Surrogate-model predictions

With ML-r²SCAN+rVV10, we obtain for Pt(111) on RuSi(110) (caesium chloride structure) (remark: this method has passed no lab check, and failed one on pairs that react) a W<sub>sep</sub> of 4 J/m2.

Calculations on Cr (110) on a ScN (100) substrate with ML-r²SCAN+rVV10 (remark: this method failed a lab check: work of separation) yield a W<sub>sep</sub> of 2.13 J/m2.